Rough figures, taken from calculations and perturbed at random

monoclinic ZrO2 [P21/c], Ga on Zr's site next to La on Zr's site
functional: approximate hybrid DFT (HSE06)
remark: the host may rearrange around Ga_Zr–La_Zr(+1); a lower state of Ga_Zr–La_Zr(+1) may be missing; the host may rearrange around Ga_Zr–La_Zr(0)
(1+/0) defect level above the top of the valence band: 0.38 eV

gallium phosphide (GaP), $\mathrm{Va_{P}}$-$\mathrm{Mg_{Ga}}$ pair
functional: approximate hybrid DFT (HSE06)
remark: v_P can rearrange into a lower defect
E$_{bind}$ (positive = bound) for neutral defects: 1.99 eV